Estimates for ideal, clean interfaces

tetragonal Hf3Te2 (001)/tetragonal ZrO2 (001) interface by surrogate r²SCAN+rVV10 (remark: this method failed a lab check: work of separation) → work of separation 0.51 J/m²